# Neural-network predictions for possibly hypothetical materials (not simulated directly)

Al₀.₈₁₂₅Ga₀.₁₈₇₅P/In₀.₃₁₂₅Al₀.₆₈₇₅As₀.₆₈₇₅P₀.₃₁₂₅ heterostructure, pseudomorphic on Si(001) by ML-HSE06 + spin-orbit coupling (remark: this method failed a lab check) → valence band offset E_v(first layer) − E_v(second layer) -0.69 eV
amorphous Al80Sc20 oxide by ML-r2SCAN+rVV10 (remark: a learned potential made the glass) → elastic modulus (E) 150 GPa
Hf1 Rh31 (space group Pm3̄m) by ML-r2SCAN → predicted bandgap 0.00 eV
Mg3CdO4 (space group Cmmm), Cu on Mg's site by ML-r2SCAN with HSE06 band edges (remark: further charges may be stable) → ε(0/−) − E_v 3.04 eV
Rh(100)/monolayer ZrSe₂ junction by ML-r2SCAN+rVV10 → unrelaxed separation energy per unit area 1.70 J/m²
Fe14 Pt9 Sc1 Ta4 Y2 (space group P2₁) by ML-r2SCAN → incompressibility 176 GPa
Al3 Sc1 Zr2 (space group Cmmm), (010) facet by ML-r2SCAN → E_vac − E_F 3.72 eV
CaLu2O4 (space group C2/m), (001) surface, from the bulk band edges by ML-r2SCAN → valence band maximum below the vacuum level 5.86 eV
Ti5Si3 on AlGaN2(10-10) by ML-r2SCAN → interfacial energy σ 0.92 J/m²
Ge2 Mo3 V3 (space group R32) by ML-r2SCAN → formation energy from the elements -0.36 eV atom⁻¹
Cu3Bi6Os2O17 (space group P-3) by ML-r2SCAN → average electron effective mass 2.8 m_0
YNi on amorphous HfO2 by ML-r2SCAN (remark: a learned potential made the glass) → unrelaxed interfacial separation energy per unit area 3.22 J/m²